These notes report only estimates from a machine-learned model of what the named methods would give, not calculations or measurements. Some random noise has been added.

The ML-HSE06 pair binding energy for the 1NN complex of one Al atom in an interstitial position with Br on the Si sublattice in SiGe (F-43m) (remark: all defects neutral) is 3.1 eV.
Turning to the vanadium-on-Si substitution as a nearest neighbour of Li on the Ge sublattice in SiGe, ordered as zinc blende (the real alloy is random), the ML-HSE06 defect-pair binding energy (all species neutral, positive for attraction) amounts to 2.98 eV.
Evaluating the binding energy (energy released when two neutral defects form a neutral pair) for substitutional La on the Si site directly beside the S_i defect in Si with ML-HSE06 gives 2.2 eV.
For the interstitial trapping energy (energy before capture minus energy after, neutral charge states throughout) of Ge (Fd-3m) containing an extra F atom between lattice sites attached to a monovacancy with one Al substituted in its first shell, ML-HSE06 yields 1.79 eV.
Result for Sb at a site normally held by Ge directly beside an extra Fe atom between lattice sites in SiGe, ordered as zinc blende (the real alloy is random), ML-HSE06 level, binding energy (energy released when two neutral defects form a neutral pair): 0.26 eV.
We report the ML-HSE06 full dissociation energy (cost of separating the cluster into a vacancy and individual dopants, all neutral) for a dopant-vacancy complex of composition Sb2Be2V in Ge as about 4.6 eV.
The ML-HSE06 result for the pairing energy (isolated neutral defects minus neutral pair, positive if bound) of the Sc interstitial immediately neighbouring interstitial Li in silicon is 0.9 eV.
Density functional theory with ML-HSE06 puts the stepwise interstitial binding energy for a vacant site bordered by three Mg in substitutional positions in germanium with a single Zr interstitial attached (remark: all defects neutral) at 2.5 eV.
The neutral-pair binding energy (positive when the pair is more stable than its separate neutral parts) for SiGe, ordered as zinc blende (the real alloy is random) containing the Y_Si substitutional defect and interstitial S as nearest neighbours, according to ML-HSE06, is about 1.8 eV.
According to ML-HSE06, the neutral complex binding energy for the nearest-neighbour pair of an extra vanadium atom between lattice sites and the Ge-on-Si substitution in Si (Fd-3m) equals about 0.60 eV.
